Approximate values from a learned model for materials that may not exist:

We ran ML-r²SCAN on crystalline Cr3V on amorphous HfO2 (remark: a learned potential made the glass; this method failed a lab check) and found that its effective work function is 3.93 eV.
When a RuPd/a-Al₂O₃ gate stack is calculated with ML-r²SCAN (remark: a learned potential made the glass; this method failed a lab check), the effective work function is 4.79 eV.